Estimates, from a fitted model

compound | ML-estimated refractive index
(NH4)2PbCl6 is 1.78
AsLi7CNO4 is 1.73
LuHO2 is 1.87
ScBSe3 is 2.82
InLaO2Se is 2.44
ZnKBr3 is 1.73
SnHgNa2Te4 is 3.11
P-1 MnAsPO5 is 1.74
Mg2K6C4SO16 (#203) is 1.53
TeS2NF5 is 1.78
NdSbPbO4 is 2.27
In2Mg2O5 is 1.90
ScLiPHO5 is 1.70
GdHSe2 is 2.64
PTe10In6 is 3.35
CuH20Br7N5 is 1.72